{"compound": "CdBeTe2", "space_group": "Cm", "method": "ML-DFT-r2SCAN", "remark": "without LO-TO splitting", "maximum zone-center phonon frequency (no LO-TO splitting) [cm^-1]": 455}
{"compound": "InAs0.625P0.375/Al0.625Ga0.375As0.8125P0.1875 on In0.375Al0.625As(001)", "method": "ML-HSE06 with spin–orbit coupling", "remark": "this method failed a lab check", "CBM of the second layer relative to the first layer [eV]": 0.64}
{"compound": "ordered Rb2Te1.5Se0.5S", "space_group": "Pm, #6", "method": "ML-DD-r²SCANH with spin-orbit coupling", "estimated band-gap energy [eV]": 1.74}
{"compound": "bismuth selenide Bi2Se3", "space_group": "R-3m, #166", "system": "Se diffusion via vacancies, ion charge: -2, path: the easiest", "method": "ML-HSE06 on a learned potential's paths", "diffusion barrier [eV]": 1.11}
{"compound": "Ca4Y2Ga2Si4Ge2Pt", "space_group": "P4/mbm, #127", "method": "ML-DFT-r2SCAN", "bulk modulus B0 [GPa]": 72}
{"compound": "junction between Na0.5K0.5TaO3 and NaTaO3 grown on LaAl0.75Sc0.25O3(001)", "method": "an ML model of a dielectric-dependent hybrid with spin–orbit coupling", "remark": "this method failed a lab check", "VBM of the first layer relative to the second layer [eV]": 0.17}
{"compound": "Ca3NiMnO6", "space_group": "R-3c", "system": "at 300 K", "method": "ML-r²SCAN+U", "phonon thermal conductivity of the isotopically pure crystal [W/m-K]": 5.0}
{"compound": "Mg4SiTe6", "space_group": "Pc, #7", "system": "native Te interstitial (Te_i)", "method": "ML-DFT-HSE06", "remark": "further charges may be stable", "charge-state transition level (+1/0) referenced to the VBM [eV]": 0.42}
{"compound": "ordered In0.6Ga0.4P", "space_group": "R3m, #160", "system": "(01-12) slab", "method": "ML-r²SCAN+rVV10", "γ_surf [J m-2]": 0.84}
{"compound": "Zn4O9As2", "space_group": "P21/c, #14", "system": "N-on-O substitution (NO)", "method": "ML-DFT-HSE06", "remark": "further charges may be stable", "acceptor ionization energy (0/-1) [eV]": 1.49}
{"compound": "1L Sb2Te3 on a Ru (0001) electrode", "method": "ML-r²SCAN+rVV10 with HSE06 band edges", "remark": "this method failed a lab check", "Schottky barrier height for electrons [eV]": -0.26}
{"compound": "melt-quenched amorphous In0.69Ti0.21Si0.1Ox", "method": "ML-r²SCAN+rVV10", "remark": "a learned potential made the glass", "formation energy per atom (E_form) [eV/atom]": -2.28}